# Properties predicted by machine learning for known or invented materials

With ML-r2SCAN+rVV10, we obtain for Te and Cr on each other's sites in MnCr2VTe6 (I41/amd) (charge: 0) an energy cost of swapping two nearby atoms of 3.22 eV.

With ML-RPBE, we obtain for the (11-20) facet of IrAs (P63/mmc, hexagonal) a hydrogen adsorption energy calculated with the RPBE functional of -0.33 eV.

Calculations on RuHf8C4S8 (I41/amd, tetragonal) with ML-HSE06 hybrid DFT yield a predicted bandgap of 0.00 eV.

Calculations on Ca2RhSb2 (C2/m, monoclinic) with ML-r2SCAN meta-GGA yield an unscreened plasma frequency of 2.87 eV.

Calculations on BiAuTa2S4 (P-3m1) with ML-r2SCAN meta-GGA yield an unscreened plasma frequency of 3.22 eV.

With ML-r2SCAN+rVV10, we obtain for tetragonal ZrSiSe(001) grown on chalcopyrite MgGeAs2(110) (remark: this method failed a lab check) a W_sep of 0.30 J/m².

Calculations on I4/mmm ZrH2(101) on P63/mmc LiO(10-12) with ML-r2SCAN+rVV10 with HSE06 band edges (remark: this method failed a lab check) yield an n-type SBH of 1.81 eV.

With ML-r2SCAN meta-GGA, we obtain for the (011) facet of La3Al2Ge2 (Immm, orthorhombic) a work function of 2.78 eV.

Calculations on VCrPdRh3 (Cm) with ML-r2SCAN meta-GGA yield an unscreened plasma frequency of 3.13 eV.

Calculations on glassy sodium boron oxynitride (B/(Na+B) = 0.29, N/(N+O) = 0.3) with ML-r2SCAN+rVV10 (remark: a learned potential made the glass) yield a modulus of elasticity in tension of 39.5 GPa.

With ML-r2SCAN, from the Fermi surface, we obtain for FePd4W3N8 (P21/c, monoclinic) an average Drude plasma frequency of 2.70 eV.

Calculations on Sc and Ge on each other's sites in Sc2Ge2O7 (Fd-3m) (charge: 0) with ML-r2SCAN meta-GGA yield an energy cost of swapping two nearby atoms of 3.06 eV.

With ML-r2SCAN meta-GGA, we obtain for GaSi3 on amorphous HfSiO4 (remark: a learned potential made the glass; this method failed a lab check) an effective metal work function of 4.12 eV.

Calculations on glassy Al0.43Mg0.39La0.18O1.31 with ML-r2SCAN meta-GGA (remark: a learned potential made the glass) yield a static dielectric constant ε_0 of 12.4.

Calculations on the Sb_Au + Au_Sb antisite pair in AuSb (Pnma, orthorhombic) (charge: 0) with ML-r2SCAN meta-GGA yield an energy cost of swapping two nearby atoms of 1.10 eV.

With ML-r2SCAN+rVV10 with HSE06 band edges, we obtain for the rhombohedral TlBiS2(10-14)/hexagonal CdSe(11-20) heterojunction a valence band offset (TlBiS2 relative to CdSe) of 0.69 eV.

Calculations on the YLuO3/Sr0.5Pb0.5TiO3 heterojunction (substrate: KNb0.75Sb0.25O3(001)) with an ML model of a dielectric-dependent hybrid+SOC (remark: this method failed a lab check) yield a conduction band offset (Sr0.5Pb0.5TiO3 relative to YLuO3) of -3.11 eV.

Calculations on a native K interstitial in FrRbKAs (F-43m, cubic) (growth conditions most conducive to defect formation) with ML-r2SCAN with HSE06 band edges (remark: further charges may be stable) yield a formation energy for E_F in the middle of the band gap of 1.04 eV.

With ML-r2SCAN+rVV10, we obtain for amorphous Al75Zr11Mg9Cu5 oxide (remark: a learned potential made the glass) a density of 3.56 g/cm^3.

Calculations on Tc at the Ga position in RbGaCr2O8 (C2/m, monoclinic) with ML-r2SCAN with HSE06 band edges (remark: further charges may be stable) yield a (0/-) thermodynamic transition level above the valence band edge of 3.74 eV.

Calculations on Ag8ScAl7O16 (P1, triclinic) with ML-r2SCAN meta-GGA yield a CBM effective mass of 0.47 m_0.

Calculations on glassy Te0.35Ge0.28S0.24Si0.13 with ML-r2SCAN+rVV10 (remark: a learned potential made the glass) yield a density of 4.17 g/cm^3.

With ML-r2SCAN+rVV10, we obtain for Tl4BiF7 (C2/m, monoclinic) a predicted bandgap of 3.25 eV.

Calculations on Fm-3m SrSe(100) on P63/mmc LiO(0001) with ML-r2SCAN+rVV10 with HSE06 band edges yield a valence band offset (SrSe relative to LiO) of 0.83 eV.